Machine-learning estimates, not calculations

We ran ML-predicted r2SCAN+rVV10 on I4/mcm W5Si3(101) on Pbcn Mo2C(010) and found that its work of separation W_sep is 5.5 J/m².